ML estimates (not calculations).

Q: What does ML-HSE06 + spin-orbit coupling give for the GaAs₀.₀₆₂₅Sb₀.₉₃₇₅/In₀.₅₆₂₅Ga₀.₄₃₇₅As₀.₈₁₂₅Sb₀.₁₈₇₅ interface, coherently strained to (001)-oriented GaSb (remark: this method failed a lab check)?
A: The VBM of GaAs₀.₀₆₂₅Sb₀.₉₃₇₅ relative to In₀.₅₆₂₅Ga₀.₄₃₇₅As₀.₈₁₂₅Sb₀.₁₈₇₅ is 0.3 eV.

Task: estimate the ML-HSE06 + spin-orbit coupling result for the In₀.₈₇₅Al₀.₁₂₅As₀.₅P₀.₅/AlAs₀.₆₈₇₅P₀.₃₁₂₅ interface, coherently strained to (001)-oriented GaAs (remark: this method failed a lab check).
Answer: VBM of In₀.₈₇₅Al₀.₁₂₅As₀.₅P₀.₅ relative to AlAs₀.₆₈₇₅P₀.₃₁₂₅ 0.6 eV

Task: estimate the ML-HSE06 + spin-orbit coupling result for the In₀.₁₈₇₅Al₀.₁₂₅Ga₀.₆₈₇₅As/In₀.₀₆₂₅Ga₀.₉₃₇₅As interface, coherently strained to (110)-oriented Zn₀.₆₈₇₅Cd₀.₃₁₂₅S (remark: this method failed a lab check).
Answer: VBM of In₀.₁₈₇₅Al₀.₁₂₅Ga₀.₆₈₇₅As relative to In₀.₀₆₂₅Ga₀.₉₃₇₅As 0.0 eV

Task: estimate the ML-HSE06 + spin-orbit coupling result for the Hg₀.₁₈₇₅Cd₀.₈₁₂₅S₀.₈₇₅Te₀.₁₂₅/InAs interface, coherently strained to (001)-oriented GaSb (remark: this method failed a lab check).
Answer: VBM of Hg₀.₁₈₇₅Cd₀.₈₁₂₅S₀.₈₇₅Te₀.₁₂₅ relative to InAs -0.7 eV

Q: What does ML-HSE06 + spin-orbit coupling give for the MgS/ZnS₀.₄₃₇₅Se₀.₅₆₂₅ interface, coherently strained to (001)-oriented AlAs (remark: this method failed a lab check)?
A: The VBM of MgS relative to ZnS₀.₄₃₇₅Se₀.₅₆₂₅ is -1.5 eV.

Task: estimate the ML-HSE06 + spin-orbit coupling result for the Al₀.₂₅Ga₀.₇₅As₀.₃₇₅P₀.₆₂₅/AlAs interface, coherently strained to (001)-oriented GaAs (remark: this method failed a lab check).
Answer: VBM of Al₀.₂₅Ga₀.₇₅As₀.₃₇₅P₀.₆₂₅ relative to AlAs 0.3 eV

Task: estimate the ML-HSE06 + spin-orbit coupling result for the In₀.₉₃₇₅Ga₀.₀₆₂₅As/In₀.₃₁₂₅Al₀.₆₈₇₅As interface, coherently strained to (110)-oriented GaAs₀.₇₅P₀.₂₅ (remark: this method failed a lab check).
Answer: VBM of In₀.₉₃₇₅Ga₀.₀₆₂₅As relative to In₀.₃₁₂₅Al₀.₆₈₇₅As 0.6 eV

Task: estimate the ML-HSE06 + spin-orbit coupling result for In0.6875Ga0.3125P/GaP on GaAs(001) (remark: this method failed a lab check).
Answer: VBM of In₀.₆₈₇₅Ga₀.₃₁₂₅P relative to GaP -0.1 eV

Q: What does ML-HSE06 + spin-orbit coupling give for ZnO/In0.125Al0.375Ga0.5N on Al0.25Ga0.75N(0001) (remark: this method failed a lab check)?
A: The VBM of ZnO relative to In₀.₁₂₅Al₀.₃₇₅Ga₀.₅N is 0.2 eV.

Task: estimate the ML-HSE06 + spin-orbit coupling result for the AlN/Mg₀.₀₆₂₅Cd₀.₁₈₇₅Zn₀.₇₅O interface, coherently strained to (10−10)-oriented ZnO (remark: this method failed a lab check).
Answer: VBM of AlN relative to Mg₀.₀₆₂₅Cd₀.₁₈₇₅Zn₀.₇₅O -0.5 eV

Q: What does ML-HSE06 + spin-orbit coupling give for the InP₀.₈₁₂₅Sb₀.₁₈₇₅/Zn₀.₃₇₅Mg₀.₆₂₅Se interface, coherently strained to (001)-oriented ZnTe (remark: this method failed a lab check)?
A: The VBM of InP₀.₈₁₂₅Sb₀.₁₈₇₅ relative to Zn₀.₃₇₅Mg₀.₆₂₅Se is 1.2 eV.

Q: What does ML-HSE06 + spin-orbit coupling give for the Hg₀.₀₆₂₅Zn₀.₉₃₇₅S₀.₈₁₂₅Te₀.₁₈₇₅/In₀.₈₇₅Ga₀.₁₂₅As₀.₃₇₅P₀.₆₂₅ interface, coherently strained to (001)-oriented GaAs (remark: this method failed a lab check)?
A: The VBM of Hg₀.₀₆₂₅Zn₀.₉₃₇₅S₀.₈₁₂₅Te₀.₁₈₇₅ relative to In₀.₈₇₅Ga₀.₁₂₅As₀.₃₇₅P₀.₆₂₅ is -0.7 eV.